Surrogate-model predictions

monoclinic hafnium dioxide, Fe–Y defect pair (Fe_i–Y_Hf)
functional: estimated HSE06
remark: shallow levels aren't counted
(+3/+2) thermodynamic transition level below the conduction band edge: 4.68 eV

3C-gallium(III) phosphide, vanadium interstitial defect neighboring a Be-for-Ga substitution
functional: ML-HSE06
remark: shallow levels aren't counted
(0/-1) thermodynamic transition level below the conduction band edge: 0.11 eV